Rough figures, taken from calculations and perturbed at random.

Density functional theory with approximate HSE06 puts the top of the highest hop in which the guest moves for vacancy-assisted diffusion of substitutional tantalum on germanium sites in rutile GeO2 (3- charge state) at 3.84 eV.
In approximate r²SCAN+rVV10 with HSE06 band edges, the electron barrier from the lower sheet into the upper associated with a bilayer with GeI2 on top of PdS2 is 0.3 eV.
Approximate r²SCAN free energy of segregation to grain boundaries for vanadium in molybdenum at 500 K: 0.01 eV.
Approximate HSE06 + spin-orbit coupling electron barrier from the first layer into the second for the InAsP (87.5% P)/InGaAs (62.5% In) heterojunction grown on In0.625Ga0.375As(110): about -0.4 eV.
Going by approximate r²SCAN with hybrid band edges, the electron barrier for an a-Y0.6Al0.4O1.5/4H-SiC stack (remark: a learned potential made the glass; this method failed a lab check: barrier for electrons) should be 1.20 eV.
For a system consisting of B_i migration in cuprite Cu2O (1+ charge state) (remark: The r2SCAN search in the smaller supercell gave a path whose top lies 0.4 eV above this path's highest saddle in that same cell; At the lowest form or the saddle a carrier is only weakly bound, and spreads over much of the supercell; The lowest form's or the saddle's largest moves, in the smaller cell and then in HSE06, add up to over 0.8 Å, so HSE06's value is less sure), the approximate r²SCAN migration barrier (in all three dimensions) is about 1.2 eV.
The predicted partition energy (inside Si0.5Ge0.5 less inside Si) for selenium occupying Ge or Si lattice sites at the interface of Si0.5Ge0.5 on (111)-oriented silicon (1.95×10¹⁴ atoms/cm²) (remark: the alloy is an ordered stand-in), using approximate r²SCAN, is about 0.0 eV.
For germanium substituting for aluminum (Ge_Al) in AlN, we find the approximate HSE06 metastable transition level above valence band (0/-1) to be 3.93 eV.
